1. Ni2Cu12Ga8Mg9Ba2 (C2/m): ML-r2SCAN meta-GGA B_0 70 GPa
2. In2Y2Si3B (Fm-3m): ML-DFT (PBEsol) B_0 81 GPa
3. Ca16Si14BAsN32 (P2): ML-r2SCAN meta-GGA B_0 145 GPa
4. NaSn2(PO4)3 (R-3c): ML-r2SCAN meta-GGA B_0 119 GPa